In place of calculations or measurements, all entries below give a machine-learned model's estimate of what the named method would yield. Some random noise has been added.

Based on surrogate r2SCAN, the segregation energy for ErSi on Si(110) with C occupying one Si site at the interface (remark: an idealized interface) is estimated at -1.0 eV.
Surrogate r2SCAN interface segregation energy (referenced to the dopant inside the semiconductor, negative if the best interface site attracts it) for Be occupying one Ge site placed at the V3Si-on-Ge(110) interface (remark: an idealized interface): about -0.68 eV.
What does surrogate r2SCAN+rVV10 give for the relaxed adhesion energy (work per area to split the interface, minimized over which surface keeps the impurity) of the interface between RuAl(110) and orthorhombic perovskite-type SrHfO3(001) containing 4.3e14 B atoms per square centimetre (remark: this method failed a lab check: a work of adhesion's change between two substrates)? 2.0 J/m².
If you need the relaxed work of separation (impurity left on the energetically preferred surface) for Ga(010) on ζ-Fe2N-type W2C(111) with C impurities at 8.2e14 cm⁻² where the two meet (remark: this method has passed no lab check, and failed one on pairs that react), surrogate r2SCAN+rVV10 gives 1.9 J/m².
This section concerns the Cu(111)/Y2O3(110) (bixbyite structure) junction incorporating H at a coverage of 2/3 ML (remark: not checked against measurements), whose relaxed separation work in surrogate r2SCAN is 0.8 J/m2.
Using surrogate HSE06, we find that the pair stabilization energy (energy saved by combining two neutral defects into a neutral complex) for Bi on the Si sublattice adjacent to the Pd-on-Si substitution in Si (Fd-3m) is 1.7 eV.
In the surrogate HSE06 description of the nearest-neighbour configuration of the Ba_Ge substitutional defect and an interstitial Ru atom in Ge (remark: all defects neutral), the binding energy is 2.5 eV.
For the Pt(111)-on-O-ended PtCoO2(0001) (delafossite structure) interface carrying Cl at an areal density of 12.5 nm^-2 (remark: this method has passed no lab check, and failed one on pairs that react), the relaxed work of separation (cost per unit area of detaching the film, with the impurity on the more favourable face) at the surrogate r2SCAN+rVV10 level of theory is 0.3 J/m2.
For Sb(0001) in contact with Mo-ended Mo3Si(001) (A15 structure) across an interface containing H at a dose of 6.3e14 cm^-2 (remark: this method has passed no lab check, and failed one on pairs that react), the work of separation at the surrogate r2SCAN+rVV10 level of theory is 1.39 J/m².
Within surrogate HSE06, the defect-defect binding energy for Sr occupying one Zn site immediately neighbouring one Ta atom in an interstitial position in ZnO (remark: all defects neutral) comes to about 0.6 eV.
Surrogate HSE06 predicts the binding energy (cost of moving the two defects far apart, all species neutral) for the vanadium-on-Si substitution and Fe occupying one Si site side by side in SiGe to be 1.5 eV.
In this work, the segregation energy (minimum dopant energy over interface sites minus its energy within the semiconductor) for an extra vanadium atom between lattice sites at an interface site in the WSi2/SiGe(001) stack (remark: an idealized interface) at the surrogate r2SCAN level is -2.3 eV.
The table lists the surrogate HSE06 capture energy (drop in energy on adding one neutral interstitial to the neutral cluster) for the defect in Ge made by adding the Au_i defect to the dopant-decorated vacancy CV as about 4.47 eV.
Surrogate r2SCAN+rVV10 film-substrate work of separation (including relaxation, with the impurity remaining on the surface where it is more stable) for the Li(110)/N-ended ε-Fe2N-type Ta2N(-12-11) boundary decorated with Si impurities at 1.2e15 cm⁻² (remark: this method has passed no lab check, and failed one on pairs that react): 2.0 J/m².
Checked the surrogate r2SCAN best-site segregation energy for N at a site normally held by Si at the buried interface of amorphous ZrO1.71N0.19-covered SiGe3(001) (remark: an idealized interface; a learned potential made the glass) and got -2.2 eV.
At the surrogate r2SCAN level, the minimum segregation energy (interface minus semiconductor interior, at the most favourable site) for one Co atom in an interstitial position at the interface that SiGe(001) forms with CaSi (remark: an idealized interface) is -1.1 eV.
